- V3Cs4Fr2Cl6F12 [P-3, No. 147]: ML-r²SCAN+U+rVV10 modulus of rigidity (G) 7.8 GPa